Calculated results with some random noise added

With approximate HSE06, we obtain for a nearest-neighbor pair of titanium at a hafnium site and a strontium atom occupying a hafnium site in monoclinic HfO2 (P21/c) an energy gain upon Sr_Hf(-2) + Ti_Hf(0) → Sr_Hf–Ti_Hf(-2) of 0.25 eV.